Approximate values from a learned model for real and hypothetical materials (not first-principles results).

ML-r²SCAN+rVV10 predicts that glassy Zr18.6Ta6.1Si4.7Mg4.4O66.2 (remark: a learned potential made the glass) has an E_form of -3.4 eV/atom.